1. RuNi6Sb (P4/mmm): ML-r2SCAN meta-GGA ΔH_f 0.02 eV per atom